Compound & Space group & Case & Functional & Result \\
\hline
Ba3Ti20O40 & C2/m & at 300 K & ML-r2SCAN+U & phonon thermal conductivity of the isotopically pure crystal 3.05 W/m·K \\
cubic Na3SbTe3 & P213, #198 & - & ML-DFT-r2SCAN & isotopically pure average lattice thermal conductivity at 300 K (r2SCAN, BTE) 0.37 W/m·K \\
rhombohedral Sr3Gd2Si2Au6O19 & R3m, #160 & 300 K & ML-r2SCAN+U & phonon thermal conductivity of the isotopically pure crystal 2.00 W/m·K \\
triclinic manganese vanadium zinc oxide MnV9Zn2O20 & P-1, #2 & 300 K & ML-r2SCAN+U & phonon thermal conductivity of the isotopically pure crystal 5.5 W/m·K \\
rhombohedral potassium yttrium oxide KYO2 & R-3m, #166 & 300 K & ML-DFT-r2SCAN & phonon thermal conductivity of the isotopically pure crystal 9.3 W/m·K \\
triclinic barium aluminum zirconium oxide BaAl2ZrO6 & P-1, #2 & 300 K & ML-DFT-r2SCAN & phonon thermal conductivity of the isotopically pure crystal 3.8 W/m·K \\
rhombohedral lithium barium vanadium oxide LiBa3VO6 & R-3c, #167 & 300 K & ML-DFT-r2SCAN & phonon thermal conductivity of the isotopically pure crystal 1.80 W/m·K \\
orthorhombic LaOF & Pmna, #53 & 300 K & ML-DFT-r2SCAN & phonon thermal conductivity of the isotopically pure crystal 5.1 W/m·K \\
orthorhombic magnesium chromium fluoride Mg3Cr2F12 & P21212, #18 & 300 K & ML-DFT-r2SCAN & phonon thermal conductivity of the isotopically pure crystal 4.5 W/m·K \\
Ag2MgGeTe4 & I-4 & - & ML-DFT-r2SCAN & isotopically pure average lattice thermal conductivity at 300 K (r2SCAN, BTE) 0.99 W/m·K \\
CsSrYWO6 & F-43m & temperature: 300 & ML-DFT-r2SCAN & isotopically pure average lattice thermal conductivity at 300 K (r2SCAN, BTE) 2.33 W/m·K \\
triclinic hafnium tin oxide Hf7SnO16 & P1, #1 & 300 K & ML-DFT-r2SCAN & phonon thermal conductivity of the isotopically pure crystal 6.6 W/m·K \\
NaLiYAlO4 & Cmcm & at 300 K & ML-DFT-r2SCAN & phonon thermal conductivity of the isotopically pure crystal 4.8 W/m·K \\
rhombohedral tantalum molybdenum oxide Ta2Mo2O11 & R-3m, #166 & 300 K & ML-DFT-r2SCAN & phonon thermal conductivity of the isotopically pure crystal 2.27 W/m·K \\
triclinic Sr11Mg7Al6Te7O20 & P-1, #2 & - & ML-DFT-r2SCAN & isotopically pure average lattice thermal conductivity at 300 K (r2SCAN, BTE) 1.93 W/m·K \\
tetragonal YTaPt2Sn2 intermetallic & I-42d, #122 & 300 K & ML-r2SCAN+rVV10 & phonon thermal conductivity of the isotopically pure crystal 8.4 W/m·K \\
orthorhombic HMg2AsO4 & Pmn21, #31 & 300 K & ML-DFT-r2SCAN & phonon thermal conductivity of the isotopically pure crystal 10.0 W/m·K \\
NdFe3(AcO3)4 & R32 & at 300 K & ML-r2SCAN+U & phonon thermal conductivity of the isotopically pure crystal 1.95 W/m·K \\
tetragonal Sc2Ag2SO3 & I41/amd, #141 & 300 K & ML-r2SCAN+rVV10 & phonon thermal conductivity of the isotopically pure crystal 2.68 W/m·K \\
triclinic Li2Ga3Ag6Bi3Te6Se7 & P-1, #2 & - & ML-DFT-r2SCAN & isotopically pure average lattice thermal conductivity at 300 K (r2SCAN, BTE) 0.38 W/m·K \\
trigonal Ba6AlS4ICl12 & P3m1, #156 & 300 K & ML-r2SCAN+rVV10 & phonon thermal conductivity of the isotopically pure crystal 0.55 W/m·K \\
orthorhombic strontium magnesium zinc nitride Sr3Mg2Zn4N6 & Pmmn, #59 & 300 K & ML-r2SCAN+rVV10 & phonon thermal conductivity of the isotopically pure crystal 4.2 W/m·K \\
orthorhombic ZrP2S7 & Fddd, #70 & 300 K & ML-r2SCAN+rVV10 & phonon thermal conductivity of the isotopically pure crystal 2.13 W/m·K \\
rhombohedral barium calcium phosphide BaCa8P6 & R-3, #148 & 300 K & ML-r2SCAN+rVV10 & phonon thermal conductivity of the isotopically pure crystal 2.34 W/m·K \\